Rough figures, taken from calculations and perturbed at random.

Next is an O-site vacancy neighboring a Ge-site vacancy (VO–VGe) in α-quartz germanium dioxide (P3₁21) (remark: the host may rearrange around v_Ge–v_O(0); v_Ge–v_O(0) may not be converged; v_Ge–v_O can rearrange into a lower defect; v_Ge can rearrange into a lower defect), where approximate HSE06 puts the pair binding energy for V_Ge× + V_O× → (V_Ge-V_O)× (energy cost of separating the pair) at about 4.04 eV.
Modelling substitutional Be on the Si site neighboring substitutional Be on the Si site (BeSi–BeSi) in 4H-silicon carbide (P6₃mc) (remark: Be_Si–Be_Si(-4) may not be converged; Be_Si–Be_Si can rearrange into a lower defect) with approximate HSE06, one finds that the pair binding energy for Be_Si′′ + Be_Si′′ → (Be_Si-Be_Si)′′′′ (energy cost of separating the pair) is -1.74 eV.
Next is Mg on Ti's site next to interstitial H in anatase TiO2 (I41/amd) (remark: the host may rearrange around Mg_Ti–H_i(+2); the host may rearrange around Mg_Ti(+1)), where approximate HSE06 puts the pair binding energy for Mg_Ti• + Hᵢ• → (Mg_Ti-Hᵢ)•• (energy cost of separating the pair) at about -0.1 eV.
Here the pair binding energy for Si_Sc• + Si_Sc• → (Si_Sc-Si_Sc)•• (energy cost of separating the pair) for Si on Sc's site next to Si on Sc's site in cubic Sc2O3 (Ia-3) is given by approximate r2SCAN as -0.13 eV.
With the approximate HSE06 functional, the pair binding energy for E_F at the CBM (energy cost of separating the pair) for an O self-interstitial neighboring substitutional F on the O site (Oᵢ–F_O) in beta-gallium oxide (C2/m) (remark: F_O–O_i(-1) has rearranged away from the named sites) works out to about 2.82 eV.
Property: pair binding energy for E_F at the VBM (energy cost of separating the pair); system: substitutional S on the O site neighboring substitutional Ga on the Si site (SO–GaSi) in quartz (silica) (P3₂21) (remark: Ga_Si–S_O(+3) has rearranged away from the named sites; Ga_Si–S_O(+3) may not be converged; S_O(+2) may not be converged; the host may rearrange around S_O(+2)); approximate HSE06 value: 4.06 eV.
What does approximate HSE06 give for the pair binding energy for Sr_Hf× + Ti_Hf× → (Sr_Hf-Ti_Hf)× (energy cost of separating the pair) of substitutional Ti on the Hf site neighboring substitutional Sr on the Hf site (TiHf–SrHf) in polar orthorhombic hafnium oxide (Pca2₁) (remark: the host may rearrange around Sr_Hf–Ti_Hf(0))? about 0.58 eV.
The approximate HSE06 data give the pair binding energy for E_F at the CBM (energy cost of separating the pair) for Ca on Ga's site next to Cd on Ga's site in wurtzite GaN (P63mc) as -0.5 eV.
For substitutional Mn on the Ga site neighboring substitutional F on the N site (MnGa–FN) in wurtzite gallium nitride (P6₃mc), the pair binding energy for F_N•• + Mn_Ga′ → (F_N-Mn_Ga)• (energy cost of separating the pair) at the approximate HSE06 level of theory is 1.39 eV.
The pair binding energy for Mg_Hf′′ + V_O•• → (Mg_Hf-V_O)× (energy cost of separating the pair) obtained with approximate HSE06 for Mg on Hf's site next to a vacancy of O in monoclinic HfO2 (P21/c) is about 1.72 eV.
The pair binding energy for N_O′ + V_O× → (N_O-V_O)′ (energy cost of separating the pair) obtained with approximate r2SCAN for N on O's site next to a vacancy of O in HfSiO4 (I41/amd) is about 0.4 eV.
We report the approximate HSE06 pair binding energy for Al_Zn• + V_O× → (Al_Zn-V_O)• (energy cost of separating the pair) for an O-site vacancy neighboring substitutional Al on the Zn site (VO–AlZn) in wurtzite zinc oxide (P6₃mc) as -1.1 eV.
Evaluating the pair binding energy for C_O• + Li_Ga′′ → (C_O-Li_Ga)′ (energy cost of separating the pair) for substitutional Li on the Ga site neighboring substitutional C on the O site (LiGa–CO) in β-gallium oxide (C2/m) (remark: C_O–Li_Ga(-1) has rearranged away from the named sites) with approximate PBE0 gives about 1.47 eV.
System: substitutional F on the O site neighboring substitutional Al on the Si site (FO–AlSi) in quartz (silica) (P3₂21); functional: approximate HSE06; pair binding energy for Al_Si× + F_O• → (Al_Si-F_O)• (energy cost of separating the pair): about 1.49 eV.
In the approximate HSE06 description of substitutional Mg on the Hf site neighboring substitutional Ba on the Hf site (MgHf–BaHf) in monoclinic hafnium oxide (P2₁/c) (remark: the host may rearrange around Ba_Hf–Mg_Hf(0); the host may rearrange around Ba_Hf(0)), the pair binding energy for Ba_Hf× + Mg_Hf× → (Ba_Hf-Mg_Hf)× (energy cost of separating the pair) is about 1.72 eV.
